| crystal | space group | functional | minimum unscreened plasma energy over polarizations [eV] |
|---|---|---|---|
| Ca2In5Ag2Pd9 | P-6m2 | ML-r2SCAN meta-GGA | 4.10 |